Within ML-r²SCAN+rVV10, amorphous Se-Te-Si-Sb (21 at.% Te, 19 at.% Si and 7 at.% Sb, balance Se) (remark: a learned potential made the glass) is found to have a Young's modulus E of 14 GPa.

amorphous As17Ge40Si6Te37 was studied in ML-r²SCAN+rVV10 (remark: a learned potential made the glass), where its Young's modulus E equals 33 GPa.

amorphous Te-P (32 at.% P, balance Te) was studied in ML-r²SCAN (remark: a learned potential made the glass; the modulus is about 15% above a fully relaxed glass's), where its Young's modulus E equals 20 GPa.

Within ML-r²SCAN+rVV10, amorphous AsTe3 (remark: a learned potential made the glass) is found to have a Young's modulus E of 19 GPa.

amorphous Te-Ge-Ga (37 at.% Ge and 19 at.% Ga, balance Te) was studied in ML-r²SCAN+rVV10 (remark: a learned potential made the glass), where its Young's modulus E equals 38 GPa.

Within ML-r²SCAN+rVV10, amorphous Ta50Nb26Sr24 oxide (remark: a learned potential made the glass) is found to have a Young's modulus E of 72 GPa.

Within ML-r²SCAN, Mo-Ti-Ni glass (11 at.% Ti and 4 at.% Ni, balance Mo) (remark: a learned potential made the glass; the modulus is about 15% above a fully relaxed glass's) is found to have a Young's modulus E of 154 GPa.

amorphous B71La15Al14 oxide was studied in ML-r²SCAN+rVV10 (remark: a learned potential made the glass), where its Young's modulus E equals 58 GPa.

amorphous Si61Al20B19 oxide was studied in ML-r²SCAN+rVV10 (remark: a learned potential made the glass), where its Young's modulus E equals 62 GPa.

amorphous silicon titanium lanthanum strontium oxide (Ti/(Si+Ti+La+Sr) = 0.18, La/(Si+Ti+La+Sr) = 0.15, Sr/(Si+Ti+La+Sr) = 0.12) was studied in ML-r²SCAN+rVV10 (remark: a learned potential made the glass), where its Young's modulus E equals 72 GPa.

Within ML-r²SCAN+rVV10, amorphous Se-Ta (35 at.% Ta, balance Se) (remark: a learned potential made the glass) is found to have a Young's modulus E of 47 GPa.

amorphous zinc gallium germanium indium oxide (Ga/(Zn+Ga+Ge+In) = 0.2, Ge/(Zn+Ga+Ge+In) = 0.1, In/(Zn+Ga+Ge+In) = 0.06) was studied in ML-r²SCAN+rVV10 (remark: a learned potential made the glass), where its Young's modulus E equals 92 GPa.

Within ML-r²SCAN+rVV10, amorphous Ge5S77Se18 (remark: a learned potential made the glass) is found to have a Young's modulus E of 11 GPa.

Within ML-r²SCAN, amorphous Ni-Si-B (26 at.% Si and 15 at.% B, balance Ni) (remark: a learned potential made the glass; the modulus is about 15% above a fully relaxed glass's) is found to have a Young's modulus E of 150 GPa.

amorphous Te-Se-As-Sn (33 at.% Se, 19 at.% As and 8 at.% Sn, balance Te) was studied in ML-r²SCAN+rVV10 (remark: a learned potential made the glass), where its Young's modulus E equals 18 GPa.

Within ML-r²SCAN+rVV10, amorphous La-Si-N-C (21 at.% Si, 20 at.% N and 14 at.% C, balance La, mass density 2.394 g cm⁻³) (remark: a learned potential made the glass) is found to have a Young's modulus E of 74 GPa.